At the ML-DFT (r2SCAN) level, Mg3Al4In2Ag3 (space group P-4, No. 81) shows a lowest plasma frequency of 4.69 eV.
At the ML-DFT (r2SCAN) level, Nb2VFe3Ir5W (space group C2/m, No. 12) shows a lowest plasma frequency of 3.01 eV.
According to ML-DFT (r2SCAN), Y2MgIr3Si4 (space group P-4m2, No. 115) has a lowest plasma frequency of 2.50 eV.
At the ML-DFT (r2SCAN) level, Cu3Al4 (space group C2/m, No. 12) shows a lowest plasma frequency of 6.02 eV.
According to ML-DFT (r2SCAN), Ti10Sn4BiAu (space group I4/mcm, No. 140) has a lowest plasma frequency of 1.26 eV.
At the ML-DFT (r2SCAN) level, Sc4Mg3In2 (space group P-3m1) shows a lowest plasma frequency of 2.15 eV.
According to ML-DFT (r2SCAN), Sc2MnPd (space group Cmcm, No. 63) has a lowest plasma frequency of 2.88 eV.
According to ML-DFT (r2SCAN), DyOSi2 (space group Cmcm, No. 63) has a lowest plasma frequency of 1.39 eV.